ML-r2SCAN gives the (100) CsCuGeS3 surface in #70 a valence band maximum below the vacuum level of 4.30 eV.